Estimates for ideal, clean interfaces

Ti<sub>8</sub>Se<sub>3</sub>(001) on a rock-salt NbN(100) substrate
functional: ML-predicted r²SCAN+rVV10
work of separation: 2.55 J/m²

P6/mmm SrPd5(0001) on R-3 La4Ti3O12(01-12)
functional: ML-predicted r²SCAN+rVV10
remark: this method failed a lab check: work of separation
work of separation: 1.41 J/m²